Estimated by a model fitted to DFT

[estimated r2SCAN+rVV10] Re(10-10) (P6_3/mmc)/BaMg2P2(10-11) (P-3m1) (remark: this method failed a lab check: work of separation): work of separation = 1.95 J m-2